Machine-learning estimates for known or invented materials.

compound & space group & case & method & remark & result \\
\hline
strontium disilicide (SrSi2) & I4_1/amd, #141 & (102) face & ML-DFT (r2SCAN) & - & WF 3.3 eV \\
amorphous Y50Zr36Nb14 oxide & - & - & ML-DFT (r2SCAN) & a learned potential made the glass & static k value 22 \\